Estimates from a network trained on simulations

With ML-r2SCAN+rVV10, we obtain for Pmn21 Cu2ZnSiS4(010) on P21/c La2SiO5(100) (remark: this method failed a lab check) a work per unit area to separate the interface into two free surfaces of 0.6 J/m2.

Calculations on Ibam Na3AgO2(001) on Pm-3m KZnF3(110) with ML-r2SCAN+rVV10 (remark: this method failed a lab check) yield a work per unit area to separate the interface into two free surfaces of 0.6 J/m2.

Calculations on the monoclinic Ni3Sn4(001)/orthorhombic TiGe2(010) interface with ML-r2SCAN+rVV10 (remark: this method failed a lab check) yield a work per unit area to separate the interface into two free surfaces of 2.0 J/m2.

Calculations on the bcc Na(110)/hexagonal NbAu2(10-10) interface, lattice match 2 with ML-r2SCAN+rVV10 (remark: this method failed a lab check) yield a work per unit area to separate the interface into two free surfaces of 1.8 J/m2.

Calculations on the fcc Al(100)/tetragonal W5Si3(110) interface with ML-r2SCAN+rVV10 (remark: this method failed a lab check) yield a work per unit area to separate the interface into two free surfaces of 3.5 J/m2.

With ML-r2SCAN+rVV10, we obtain for the cubic YMg(110)/monoclinic InTaO4(010) interface (remark: this method failed a lab check) a work per unit area to separate the interface into two free surfaces of 2.8 J/m2.

Calculations on P42/nmc ZrO2(100) on I-42d CuInSe2(110) with ML-r2SCAN+rVV10 (remark: this method failed a lab check) yield a work per unit area to separate the interface into two free surfaces of 1.0 J/m2.

With ML-r2SCAN+rVV10, we obtain for Fm-3m TiC(100) on F-43m BP(110), fit 2 (remark: this method failed a lab check) a work per unit area to separate the interface into two free surfaces of 1.6 J/m2.

Calculations on the orthorhombic Mo2C(010)/cubic Cu3TaS4(110) interface with ML-r2SCAN+rVV10 (remark: this method failed a lab check) yield a work per unit area to separate the interface into two free surfaces of 2.1 J/m2.

With ML-r2SCAN+rVV10, we obtain for P-3m1 HfS2(0001) on Pa-3 FeS2(100) (remark: this method failed a lab check) a work per unit area to separate the interface into two free surfaces of 0.5 J/m2.

With ML-r2SCAN+rVV10, we obtain for the SiO2(110) [I-42d]/rhombohedral RbSmSe2(0001) interface (remark: this method failed a lab check) a work per unit area to separate the interface into two free surfaces of 0.5 J/m2.

Calculations on the cubic LaZn(110)/rhombohedral YOF(0001) interface with ML-r2SCAN+rVV10 (remark: this method failed a lab check) yield a work per unit area to separate the interface into two free surfaces of 0.6 J/m2.

With ML-r2SCAN+rVV10, we obtain for the hexagonal Ti2AlC(0001)/tetragonal TlInSe2(110) interface (remark: this method failed a lab check) a work per unit area to separate the interface into two free surfaces of 2.4 J/m2.

With ML-r2SCAN+rVV10, we obtain for the cubic RbCaF3(100)/rhombohedral NaLuS2(10-14) interface (remark: this method failed a lab check) a work per unit area to separate the interface into two free surfaces of 1.0 J/m2.

Calculations on the cubic PtSn2(111)/scheelite-type ZrGeO4(112) interface with ML-r2SCAN+rVV10 (remark: this method failed a lab check) yield a work per unit area to separate the interface into two free surfaces of 1.1 J/m2.

Calculations on the orthorhombic Na2S5(110)/tetragonal CuGaSe2(110) interface, lattice match 2 with ML-r2SCAN+rVV10 (remark: this method failed a lab check) yield a work per unit area to separate the interface into two free surfaces of 0.4 J/m2.

Calculations on the cubic HoTe(100)/orthorhombic Sb2S3(100) interface with ML-r2SCAN+rVV10 (remark: this method failed a lab check) yield a work per unit area to separate the interface into two free surfaces of 0.9 J/m2.

Calculations on P42/mnm NiF2(100) on Ia-3 Dy2O3(110) with ML-r2SCAN+rVV10 (remark: this method failed a lab check) yield a work per unit area to separate the interface into two free surfaces of 1.3 J/m2.

With ML-r2SCAN+rVV10, we obtain for Fm-3m Cu(110) on P213 OsSi(110) (remark: this method failed a lab check) a work per unit area to separate the interface into two free surfaces of 3.6 J/m2.

Calculations on the fcc Cu(110)/cubic GaAs(110) interface with ML-r2SCAN+rVV10 (remark: this method failed a lab check) yield a work per unit area to separate the interface into two free surfaces of 1.9 J/m2.

Calculations on the cubic CuCl(110)/orthorhombic Ca3AsN(001) interface, lattice match 2 with ML-r2SCAN+rVV10 (remark: this method failed a lab check) yield a work per unit area to separate the interface into two free surfaces of 1.5 J/m2.

With ML-r2SCAN+rVV10, we obtain for the tetragonal Bi2O2Se(112)/orthorhombic As2SO6(001) interface (remark: this method failed a lab check) a work per unit area to separate the interface into two free surfaces of 0.3 J/m2.

Calculations on P63mc GaN(0001)A on P4/mmm BaNb7O9(001) with ML-r2SCAN+rVV10 (remark: this method failed a lab check) yield a work per unit area to separate the interface into two free surfaces of 2.1 J/m2.

Calculations on the hcp Lu(0001)/orthorhombic AuSn4(010) interface with ML-r2SCAN+rVV10 (remark: this method failed a lab check) yield a work per unit area to separate the interface into two free surfaces of 2.6 J/m2.